Estimates, from a fitted model

# ML-estimated static permittivity; ML-estimated atomic volume [Å³]; ML-estimated formation enthalpy [eV per atom]; ML-estimated melting point [kelvin]
KGdO2 12.6 16.69 -3.0 2126
Ba₂O₃ 17.4 18.45 -2.5 1613
LaIrTaO₆ 23.1 13.15 -2.6 1768